Machine-learning estimates for known or invented materials (not first-principles results).

PrRh2SbN (space group Cmcm, orthorhombic) was studied in ML-r²SCAN, where its D_calc equals 8.95 g/cm³.

Within ML-r²SCAN, Na2LiMg3In3Po9 (space group Fmmm) is found to have a D_calc of 6.36 g/cm³.

Ba4Pd2Al (space group Cm) was studied in ML-r²SCAN, where its D_calc equals 4.86 g/cm³.

double perovskite LiBa2IO6 was studied in ML-r²SCAN, where its D_calc equals 6.16 g/cm³.